Machine-learning estimates, not calculations

zinc-blende GaAs (F-43m), La_Ga-Te_As pair by estimated HSE06 => binding energy for E_F pinned at the valence band's top 0.05 eV
4H-SiC, Sc_C-C_i complex by ML-predicted HSE06 => energy released by the reaction Sc_C(0) + C_i(0) → Sc_C–C_i(0) 2.16 eV
bulk hexagonal BN, nearest-neighbour pair of substitutional Li on the B site and substitutional Mn on the B site by surrogate HSE06 => binding energy (positive if they attract) (between neutral defects) 2.64 eV
diamond, complex of sulfur at a carbon site and a N_i interstitial by ML-predicted HSE06 => binding energy for all-neutral constituents 3.67 eV